formula & symmetry & theory & interband ε2 (2 eV) \\
\hline
YHf4Ir5 & P4/mmm & ML-r2SCAN meta-GGA & 11.9 \\
Ga$_4$Ge$_2$Np$_3$ & C2/m & ML-r2SCAN meta-GGA & 19.9 \\
Ir$_2$Mg$_6$NiV$_8$Zn$_2$ & Cm & ML-r2SCAN meta-GGA & 25.1 \\
Lu2Tc3Ge & P63/mmc & ML-r2SCAN meta-GGA & 26.0 \\
ordered Ta$_{1.5}$Nb$_{0.5}$CO & P3m1 & ML-r2SCAN meta-GGA & 18.4 \\
As$_2$NiPt$_2$ & Pmmn & ML-r2SCAN meta-GGA & 20.7 \\
CuPd$_2$Sn & Fm$\bar{3}$m & ML-r2SCAN meta-GGA & 4.81 \\
GeMnY & P4/nmm & ML-r2SCAN meta-GGA & 19.7 \\
NbMnWMo2 & P21/m & ML-r2SCAN meta-GGA & 30.2 \\
GaMo$_3$Ni$_4$ & Pmmm & ML-r2SCAN meta-GGA & 28.9 \\
CNdRh$_3$ & Pm$\bar{3}$m & ML-r2SCAN meta-GGA & 23.7 \\
C$_4$Co$_5$Sc & P4/mmm & ML-r2SCAN meta-GGA & 21.2 \\
Au$_{14}$Hf$_3$YZn$_5$ & Immm & ML-r2SCAN meta-GGA & 18.1 \\
Ba$_3$HfPd$_2$ & Cmmm & ML-r2SCAN meta-GGA & 12.5 \\
ordered Mg$_{0.75}$Zn$_{0.25}$Ga$_3$ & P4/mmm & ML-r2SCAN meta-GGA & 18.0 \\
Ir$_6$Mn$_6$Sr & P2$_1$/m & ML-r2SCAN meta-GGA & 26.2 \\